Properties predicted by machine learning (not simulated directly):

C16H21BrO (P21), C_Br–Br_C double antisite, charge: 0 by ML-DFT (r2SCAN) -> formation energy of a close antisite pair 3.18 eV
Ta3N5(110) (Cmcm)/BaSnO3(100) (Pm-3m) by ML-r2SCAN+rVV10 (remark: this method failed a lab check) -> separation work 1.99 J/m2
C10H14BrN3O2 (Cc), (11-1) face by ML-r2SCAN+D4 -> surface energy per unit area 0.12 J/m2
Sc-Fe-Co compound Sc4FeCo3 (R-3m), neutral vacancy on the Sc sublattice (V_Sc), Sc-rich by ML-DFT (r2SCAN) -> defect formation enthalpy ΔH_f 2.65 eV
Ni3Mo6Rh3C2 (Cmmm) by ML-DFT (r2SCAN) -> ρ(300 K) 55 μΩ-cm
Rh(001) on top of Ta2O5(100) by ML-r2SCAN+rVV10 (remark: this method failed a lab check) -> ideal work of separation (W_sep) 1.55 J/m2
Pt-Ba compound Pt4Ba (P63/mmc) by ML-DFT (r2SCAN) -> intraband plasma frequency 3.44 eV
Ta(110) on top of Sr-terminated SrMoO3(001) by ML-r2SCAN+rVV10 (remark: this method failed a lab check) -> ideal work of separation (W_sep) 1.64 J/m2
Nb2SiTe4 (P21/c), substitutional F impurity at the Te site (F_Te) by ML-r2SCAN+rVV10 with HSE06 band edges (remark: further charges may be stable) -> (0/-1) defect level above the top of the valence band 0.25 eV
InP/In0.5625Ga0.4375As0.375Sb0.625 grown on In0.75Al0.25As(110) by ML-HSE06 + SOC (remark: this method failed a lab check) -> electron barrier from InP into In0.5625Ga0.4375As0.375Sb0.625 0.16 eV
La-Mg-Al-Cu compound La3Mg7AlCu (Cmmm) by ML-DFT (r2SCAN) -> bulk modulus B 41.9 GPa
diamond(110) with a CoSi2 overlayer by ML-r2SCAN with HSE06 band edges (remark: this method failed a lab check) -> Schottky barrier Φ_n 4.42 eV